Estimates, from a fitted model

# ML-estimated Debye characteristic temperature [K]; ML-estimated formation enthalpy [eV/atom]; ML-estimated atomic volume [Å³]; ML-estimated fusion temperature [K]; ML-estimated incompressibility [GPa]
CdNbNi2Sb2: 278, -0.33, 18.69, 1267, 110
LiTaNiO4: 465, -2.45, 10.44, 1864, 140
CuOsN: 317, 0.22, 11.97, 1556, 220
BeOs: 509, -0.21, 10.82, 2458, 310
HoAl2Ni5: 399, -0.57, 13.43, 1531, 140
Co5Sb2: 319, -0.06, 13.93, 1314, 130
GdSb2Au2: 178, -0.59, 23.6, 1317, 80
Er3TaMnFe12Ge4: 362, -0.34, 14.41, 1576, 140
V0.9Nb0.1: 357, -0.06, 14.27, 2037, 170
Tm0.25Hf0.75 (P63/mmc): 227, -0.08, 23.8, 2165, 90
Mg1.5Cd0.5Hg (Pnma, #62): 202, -0.19, 20.8, 746, 50
Yb2Fe3Si5: 395, -0.57, 14.96, 1585, 130
Nb5Ga2P: 399, -0.57, 16.21, 2111, 190
YbAl9Co2: 461, -0.40, 16.44, 1416, 100
CdTiCo: 326, -0.19, 15.76, 1249, 110
SrCo2Sb2: 222, -0.46, 21.1, 1320, 53
BaGdAgTe3: 173, -1.41, 32.0, 1435, 37
LaFePO0.96F0.04: 362, -2.13, 16.80, 1827, 100
OSn13 (Fm-3c): 171, -0.15, 27.1, 531, 50
Nd2Mg1.5Pd1.5: 205, -0.63, 24.1, 1127, 59
SmNiH3SeO7: 377, -1.66, 10.85, 1024, 68
TaPdSe5: 184, -0.56, 22.4, 1116, 35
NaTb2IrO6: 366, -2.58, 12.26, 1691, 130
BaCu2SnO2Se2: 241, -1.31, 19.94, 1260, 57
Sr0.85Ir4As11.4Te0.6: 309, -0.54, 19.14, 1558, 130
PrPPt3: 222, -1.05, 17.75, 1699, 150
KCaSb (P4/nmm): 217, -0.92, 37.1, 1324, 24
SrNiS2: 333, -1.36, 20.1, 1490, 52
La0.02Er0.98: 189, -0.08, 30.7, 1731, 44
DyCdPd: 208, -0.70, 21.4, 1376, 90
SrNiAsF: 281, -1.96, 17.74, 1384, 71
Ir0.58Os0.42: 433, -0.03, 14.02, 2784, 370